A fitted model's guesses for possibly hypothetical materials:

| formula | space group | functional | lowest bulk plasmon energy [eV] |
|---|---|---|---|
| AuNiSn | Pnma | ML-r²SCAN | 13.3 |
| Bi2HfIn | Fm-3m | ML-r²SCAN | 13.9 |
| La2ScRh4As3 | P-4m2 | ML-r²SCAN | 14.7 |
| LaPSc3 | R-3c | ML-r²SCAN | 13.1 |
| In3Pd4Sr2Tl | P-4m2 | ML-r²SCAN | 10.3 |
| Zr2Pd9Ag | P4/mmm | ML-r²SCAN | 8.7 |
| Ca6Zn5Zr | Cmmm | ML-r²SCAN | 11.1 |
| As3Au4InLa2 | P-4m2 | ML-r²SCAN | 12.4 |
| LaMg2Si2 | I4/mmm | ML-r²SCAN | 13.7 |
| Pd2Mg | Pnma | ML-r²SCAN | 12.6 |
| AgO2 | Immm | ML-r²SCAN | 2.6 |
| Ca2Cu4Al5 | Fmmm | ML-r²SCAN | 13.2 |
| Al4Pt3Ti | I4/mmm | ML-r²SCAN | 19.1 |
| B3Ca3CuLa2Pd4Sb | P-1 | ML-r²SCAN | 12.1 |
| Ga2NbY | P4/mmm | ML-r²SCAN | 15.3 |
| Be2Ni | Fddd | ML-r²SCAN | 19.9 |
| AuLa2Ni3P4 | P-4m2 | ML-r²SCAN | 16.4 |
| Hf3Rh2Al4 | C2/m | ML-r²SCAN | 17.4 |
| Ge4La3 | Immm | ML-r²SCAN | 13.3 |
| La2MgPt2Y | I-42m | ML-r²SCAN | 11.8 |
| In3Ru2W | P4/mmm | ML-r²SCAN | 14.6 |
| CuMgP | P-62m | ML-r²SCAN | 13.8 |
| In3PdTe8 | C2/m | ML-r2SCAN+rVV10 | 16.1 |
| AgGa6Sn | Amm2 | ML-r²SCAN | 13.3 |
| Al4Au5Ga2 | C2/m | ML-r²SCAN | 13.4 |
| Ca5La | P63/m | ML-r²SCAN | 6.5 |
| GeMo9 | I41/a | ML-r²SCAN | 19.1 |
| Cu4GaTe5 | I4/m | ML-r2SCAN+rVV10 | 16.2 |
| La2NiPtAu | P21/m | ML-r²SCAN | 11.5 |
| Ag2Mn | Cmcm | ML-r²SCAN | 8.5 |
| Bi2CPr2Sc2 | I4/mmm | ML-r2SCAN+rVV10 | 14.0 |
| Cu6FeHf | P4/mmm | ML-r²SCAN | 13.5 |